Estimates, from a fitted model

# ML-estimated Young's modulus [GPa]; ML-estimated thermal conductivity [W/(m K)]; ML-estimated volume per atom [Å³]
O7H5: 18.0, 2.5, 9.5
V0.33Fe0.176Co0.044Al0.45: 219, 5.7, 13.5
HfFeTaTiZrN5: 352, 7.1, 10.9
Nb0.35Fe0.65: 257, 13, 13.2
silver diboride (AgB2): 230, 54, 10.0
CuSbSeO: 79, 1.2, 16.9
F: 8.9, 2.3, 15.2
ZrTiWC3: 470, 18, 11.1
Ti0.6Zr0.4B2: 551, 100, 9.2
Ta2.32Ti0.68Si: 307, 16, 16.4
HfFe: 239, 57, 15.7
HfV4C5 (No. 225): 440, 20, 9.9
Mn4SiCO4: 132, 3.6, 12.0
Sr2Yb6TcO13: 163, 2.3, 13.5
Cu0.09Rh0.91: 320, 100, 13.7
SiC0.98N0.02: 424, 180, 10.4